Estimates for ideal, clean interfaces

Compound  Theory  Remark  Work of separation [J/m²]
Zr3Si (100)/CsPbF3 (100) interface  ML-r2SCAN+rVV10  this method failed a lab check: work of separation  1.67
Mg (0001)/anti-CdI2-structured Nb2C (01−11) stack  ML-r2SCAN+rVV10  this method has passed no lab check, and failed one on pairs that react  2.51
P-3m1 CaMg2Sb2(0001) on Fm-3m Na2Se(111)  ML-r2SCAN+rVV10  -  0.86
Pt (111)/RbAgO (110) interface  ML-r2SCAN+rVV10  this method failed a lab check: work of separation  0.92
Be (0001)/rock salt-structured HfC (110) stack  ML-r2SCAN+rVV10  this method has passed no lab check, and failed one on pairs that react  3.92
Pnma ZrGe(010) on Fm-3m InTe(100)  ML-r2SCAN+rVV10  -  1.37
Mo2GaC (0001)/Ba4As2O (001) interface  ML-r2SCAN+rVV10  this method failed a lab check: work of separation  1.84
CoAl (100)/Bi2O2Se (112) interface  ML-r2SCAN+rVV10  this method failed a lab check: work of separation  2.89
PdAs2 (100)/MoO3 (100) interface  ML-r2SCAN+rVV10  this method failed a lab check: work of separation  0.46
MgPd (110)/TiC (100) interface  ML-r2SCAN+rVV10  -  1.9
MgB2 (10-11)/SnSe (010) (Cmcm) interface  ML-r2SCAN+rVV10  this method failed a lab check: work of separation  0.95
Re (0001)/PdTe (0001) interface  ML-r2SCAN+rVV10  -  3.03